The numbers that follow are not calculations or measurements: all are machine-learned estimates of what the specified method would give. Some random noise has been added.

System: an overlayer of Cu(111) on Ta-ended tungsten carbide-type TaN(0001) with 5.8e14 B atoms per square centimetre at the buried interface (remark: this method has passed no lab check, and failed one on pairs that react); functional: estimated r2SCAN+rVV10; film-substrate work of separation (including relaxation, with the impurity remaining on the surface where it is more stable): 3.86 J/m².
If estimated r2SCAN is used for a film of In(101) on anti-anatase-type Mo2N(100) with S impurities at 3.0e14 cm⁻² at the interface (remark: not checked against measurements), the resulting relaxed interfacial work of separation is 0.5 J/m².
Applied to Rh(001) on IrO2(100) (rutile structure) with 4.7 atoms of H per square nanometre where the two meet (remark: not checked against measurements), estimated r2SCAN gives the relaxed work of separation as about 2.0 J/m².
Estimated relaxed work of separation for CrB-type VB(111) coated with Sc(0001), with S at 1/3 monolayer coverage at the boundary (remark: not checked against measurements) (estimated r2SCAN): 3.0 J/m2.
If you need the interfacial work of separation for Fe(110) on Hf-ended SrHfO3(010) (orthorhombic perovskite structure) with 6.0 atoms of H per square nanometre trapped beneath the film (remark: this method failed a lab check: a work of adhesion's change between two substrates), estimated r2SCAN+rVV10 gives 1.2 J/m2.
Result for an overlayer of NiAl(110) on WB(112) (α-MoB structure) with a sheet density of 1.1e15 F atoms per cm² at the buried interface (remark: not checked against measurements), estimated r2SCAN level, relaxed work of adhesion: about 0.6 J/m².
Within the estimated r2SCAN+rVV10 approximation, the interfacial work of separation for the Au(001)/LiTaO3(10-10) (lithium niobate structure) interface with 2.8 atoms/nm² of B (remark: this method failed a lab check: a work of adhesion's change between two substrates) takes the value 0.9 J/m².
Method: estimated r2SCAN; property: impurity-modified work of separation; structure: Ru(0001)/Zr-ended CaZrO3(010) (orthorhombic perovskite structure) with 11.4 Cl atoms per square nanometre between film and substrate (remark: not checked against measurements); value: 0.40 J/m2.
Going by estimated r2SCAN, the interfacial work of separation (both surfaces relaxed, impurity retained by the one that binds it more strongly) for Cu(001) in contact with anti-anatase-type Mo2N(001) across an interface containing 6.7e14 Al atoms per square centimetre (remark: not checked against measurements) should be 2.72 J/m2.
For a system consisting of Ag(111) on N-ended Ta2N(11-21) (ε-Fe2N structure) with 6.9e14 Cl atoms per square centimetre where the two meet (remark: not checked against measurements), the estimated r2SCAN relaxed work of adhesion is 0.2 J/m².
Checked the estimated r2SCAN relaxed work of separation (cost per unit area of detaching the film, with the impurity on the more favourable face) for the Na(110)/Si-ended FeSi-type CoSi(111) boundary decorated with an amount of Mg equivalent to 1.70 ML (remark: not checked against measurements) and got 0.7 J/m².
For Cu(111) on B-ended aluminium diboride-type HfB2(0001) with 6.5 H atoms per square nanometre between them (remark: this method has passed no lab check, and failed one on pairs that react), we find the estimated r2SCAN+rVV10 relaxed work of separation (impurity left on the energetically preferred surface) to be 2.5 J/m2.
Going by estimated r2SCAN, the relaxed separation work for an overlayer of Na(110) on Si-ended CoSi(111) (FeSi structure) with C at an areal density of 10.6 nm^-2 at the buried interface (remark: not checked against measurements) should be 0.92 J/m².
Property: relaxed separation energy per unit area; system: LiF(110) (rock salt structure) coated with Mg(0001), with a sheet density of 1.3e15 Cl atoms per cm² at the boundary (remark: not checked against measurements); estimated r2SCAN value: 0.6 J/m².
